Input parameters for the calcium iron oxide Ca₀.₇Fe₀.₃O: ML-estimated elastic stiffness constant C44 = 68 GPa
OK so Ba₃Y₆Cu₃Si₂O₁₉ has an ML-estimated average atomic volume of 14.2 Å³.